Rough figures, taken from calculations and perturbed at random

Task: estimate the approximate HSE06 result for P on Si's site next to interstitial C in 4H-SiC in P63mc.
Answer: binding energy of the complex formed via P_Si(+1) + C_i(-1) → P_Si–C_i(0) 1.54 eV